## amorphous W-Si-Se (30 at.% Si and 27 at.% Se, balance W)
ML-r2SCAN with HSE06's shift results
remark: a learned potential made the glass; this method failed a lab check
predicted Tauc-plot optical bandgap: 2.15 eV

## tetragonal As5CdGa3Ge6 in P4_12_12, Cd diffusion via vacancies, path: the easiest
ML-r2SCAN on a learned potential's paths results
migration barrier: 1.08 eV

## CrGeTe3(0001) [R-3] on a CuAl2(110) [I4/mcm] substrate
ML-r2SCAN+rVV10 results
remark: this method failed a lab check
work of separation W_sep: 0.71 J m⁻²

## ErH2 contact on AlGaN2(000-1)
ML-r²SCAN results
interface energy per unit area: 0.60 J m⁻²

## amorphous SiB2.667C29.667 (2.945 g/cm3)
ML-r2SCAN+rVV10 results
remark: a learned potential made the glass
E: 567 GPa

## ZrC(100)–1L HfS2 interface
ML-r2SCAN+rVV10 with HSE06 band edges results
remark: this method failed a lab check
Schottky barrier to the conduction band: 0.22 eV

## orthorhombic H2KPb3PdRbSr6 in F222, at a temperature of 300 K
ML-r²SCAN results
isotopically pure lattice thermal conductivity: 0.64 W/m-K

## triclinic MnO7TeV2 in P-1
ML-r2SCAN+U results
shear modulus of elasticity: 35.6 GPa